A fitted model's guesses for real and hypothetical materials:

With ML-r2SCAN+rVV10, we obtain for MgAs₂S₄ [C2/m, #12] a longitudinal sound speed of 3.98 km/s.

With ML-r2SCAN, we obtain for YPt₆Bi [P4/mmm, #123] a longitudinal sound speed of 3.75 km/s.

Calculations on KTbGeS₄ [P2₁, #4] with ML-r2SCAN+rVV10 yield a longitudinal sound speed of 3.66 km/s.

Calculations on Nd₃B₂N₄ [Immm, #71] with ML-r2SCAN yield a longitudinal sound speed of 6.42 km/s.

Calculations on Sc₅Pt₂Sb [I4/mcm, #140] with ML-r2SCAN yield a longitudinal sound speed of 4.28 km/s.

With ML-r2SCAN+rVV10, we obtain for La₆Al₂OTi [Fm3̄m, #225] a longitudinal sound speed of 4.10 km/s.

Calculations on Sr₂Si₅N₈ [Pmn2₁, #31] with ML-r2SCAN yield a longitudinal sound speed of 8.72 km/s.

With ML-r2SCAN, we obtain for NbNiP [Pnma, #62] a longitudinal sound speed of 6.88 km/s.